Machine-learning estimates for possibly hypothetical materials (not first-principles results)

F-43m BP(110) on Fd-3m Si(110), fit 3 / ML-r²SCAN+rVV10 with HSE06 band edges / valence band step from Si to BP -0.09 eV
Pm-3m SrTiO3(100) on Fdd2 TiP2S6(110) / ML-r²SCAN+rVV10 with HSE06 band edges / valence band step from TiP₂S₆ to SrTiO₃ 0.01 eV
cubic MgAl₂O₄(110) covered by cubic SrF₂(110) / ML-r²SCAN+rVV10 with HSE06 band edges / valence band step from MgAl₂O₄ to SrF₂ -2.29 eV
4H SiC(0001)A covered by rhombohedral RbNdSe₂(101̄4) / ML-r²SCAN+rVV10 with HSE06 band edges (remark: 4f levels left out) / valence band step from SiC to RbNdSe₂ -0.32 eV
Fd-3m Si(110) on P-3m1 CaZn2As2(10-11) / ML-r²SCAN+rVV10 with HSE06 band edges / valence band step from CaZn₂As₂ to Si -0.35 eV
cubic BaSnO₃(100) covered by trigonal La₂O₃(011̄1) / ML-r²SCAN+rVV10 with HSE06 band edges / valence band step from BaSnO₃ to La₂O₃ 0.52 eV
tetragonal CaGeN₂(110) covered by tetragonal NiF₂(100) / ML-r²SCAN+rVV10 with HSE06 band edges / valence band step from CaGeN₂ to NiF₂ -2.06 eV
monoclinic Ta₂O₅(100) covered by cubic AlP(111)A / ML-r²SCAN+rVV10 with HSE06 band edges / valence band step from Ta₂O₅ to AlP 2.98 eV
tetragonal Bi₂O₂Te(101) covered by tetragonal Ba₂ZrO₄(001) / ML-r²SCAN+rVV10 with HSE06 band edges / valence band step from Bi₂O₂Te to Ba₂ZrO₄ -1.91 eV
cubic SrTiO₃(100) covered by cubic Dy₂O₃(110), fit 2 / ML-r²SCAN+rVV10 with HSE06 band edges (remark: 4f levels left out) / valence band step from SrTiO₃ to Dy₂O₃ -0.44 eV
P-4m2 Si3Ge(112) [diamond structure (110)] on R-3m LaCuO2(01-12) / ML-r²SCAN+rVV10 with HSE06 band edges / valence band step from LaCuO₂ to Si₃Ge 2.10 eV
cubic C(111) covered by orthorhombic GaO₂H(100) / ML-r²SCAN+rVV10 with HSE06 band edges / valence band step from C to GaO₂H -2.18 eV
Fm-3m SrTe(100) on Fd-3m Si(100) / ML-r²SCAN+rVV10 with HSE06 band edges / valence band step from Si to SrTe -0.98 eV
rhombohedral Ba₃V₂O₈(011̄2) covered by tetragonal BiOI(001) / ML-r²SCAN+rVV10 with HSE06 band edges / valence band step from Ba₃V₂O₈ to BiOI 0.10 eV
tetragonal AlInAs₂(100) [zincblende (110)] covered by orthorhombic LaLuO₃(001) / ML-r²SCAN+rVV10 with HSE06 band edges / valence band step from AlInAs₂ to LaLuO₃ -2.44 eV
tetragonal HgCdTe₂(112) [zincblende (110)] covered by cubic GaP(110) / ML-r²SCAN+rVV10 with HSE06 band edges / valence band step from HgCdTe₂ to GaP -0.24 eV